Learned estimates of DFT results for materials that may not exist (not simulated directly):

| Compound | Method | Remark | Predicted E$_{Tauc}$ [eV] |
|---|---|---|---|
| Ti$_{15}$Sn$_{13}$La$_5$Te$_{67}$ glass (at.%) | ML-r²SCAN with HSE06's shift | a learned potential made the glass; this method failed a lab check | 0.75 |